{"compound": "orthorhombic K4Ti7Cd2SiO20", "space_group": "Pmma, No. 51", "method": "ML-GW (G₀W₀@r2SCAN)", "predicted energy gap [eV]": 4.51}